Estimated by a model fitted to DFT

ML-estimated HSE06 predicts that the complex formed by Ti incorporated on the Hf sublattice and an interstitial Ni atom (Ti_Hf–Ni_i) in ferroelectric orthorhombic hafnium(IV) oxide has a pair binding energy for (Ti_Hf–Ni_i)′′′ from Ti_Hf′′ + Ni_i′ (energy released on pairing) of 0.3 eV.